Read every value below as a machine-learned estimate of what the stated method would give, not as a calculation or measurement. Some random noise has been added.

We consider the Pt interstitial at the interface between amorphous TiZrO4 and Ge(001) (remark: an idealized interface; a learned potential made the glass), for which the ML-predicted r2SCAN dopant segregation energy (best interface site relative to the semiconductor interior, negative if the interface is preferred) is about -1.39 eV.
The ML-predicted r2SCAN result for the minimum segregation energy (interface minus semiconductor interior, at the most favourable site) of one Ru atom in an interstitial position at the buried interface of Ti5Ge3-covered Ge(001) (remark: an idealized interface) is -3.0 eV.
This section concerns Zn at a site normally held by Ge at the buried interface of amorphous La2O3-covered Ge(001) (remark: an idealized interface; a learned potential made the glass), whose best-site segregation energy in ML-predicted r2SCAN is about -0.6 eV.
With exchange and correlation described by ML-predicted r2SCAN, the segregation energy per dopant atom for an interstitial Nb atom where amorphous Nb2O5 meets Si(001) (remark: an idealized interface; a learned potential made the glass) is -0.18 eV.
ML-predicted r2SCAN dopant segregation energy for an interface between Nb (bcc) and Si(001) containing an interstitial S atom (remark: an idealized interface): -1.82 eV.
Within the ML-predicted r2SCAN approximation, the best-site segregation energy (interface minus semiconductor interior) for Zn occupying one Si site at the interface that SiGe3(001) forms with amorphous ZrO1.71N0.19 (remark: an idealized interface; a learned potential made the glass) takes the value -1.2 eV.
ML-predicted r2SCAN puts the dopant segregation energy (best interface site relative to the semiconductor interior, negative if the interface is preferred) for the Mn interstitial at the plane of contact between Hf5Ge3 and SiGe(001) (remark: an idealized interface) at about -2.40 eV.
In the ML-predicted r2SCAN description of B on the Si sublattice in the interfacial region of Yb/Si(110) (remark: an idealized interface), the energy of segregation (dopant at the optimal interface site minus dopant in the semiconductor) is -1.0 eV.
As for a single Mo interstitial at the plane of contact between Zn (hcp) and SiGe(001) (remark: an idealized interface), the bulk-to-interface segregation energy with ML-predicted r2SCAN comes out at -1.84 eV.
Estimated minimum segregation energy (interface minus semiconductor interior, at the most favourable site) for an interface between CaSi (CrB type) and Si(110) containing the S_i defect (remark: an idealized interface) (ML-predicted r2SCAN): -2.9 eV.
As for Ti at an interstitial site at the interface of ZrGe on Ge(001) (remark: an idealized interface), the dopant segregation energy (positive if the dopant prefers the semiconductor interior to every interface site) with ML-predicted r2SCAN comes out at -2.5 eV.
The value we adopt for the ML-predicted r2SCAN segregation energy (energy change on moving the dopant from inside the semiconductor to its most stable interface site) of an extra N atom between lattice sites at the junction of Lu and Si(110) (remark: an idealized interface) is -4.1 eV.
The short answer is that the ML-predicted r2SCAN interface segregation energy (lowest-energy interface site minus semiconductor bulk site) for the Sn-on-Si substitution at the Gd (hcp)/Si(001) interface (remark: an idealized interface) is 0.1 eV.
Density functional theory with ML-predicted r2SCAN puts the bulk-to-interface segregation energy for the Bi_Si substitutional defect located at the SiGe(001)/amorphous SiO1.22N0.52 boundary (remark: an idealized interface; a learned potential made the glass) at -1.6 eV.
Going by ML-predicted r2SCAN, the interface segregation energy (lowest-energy interface site minus semiconductor bulk site) for substitutional Ga on the Si site at the interface of SiGe(001) with an overlayer of NbSi2 (remark: an idealized interface) should be -0.9 eV.
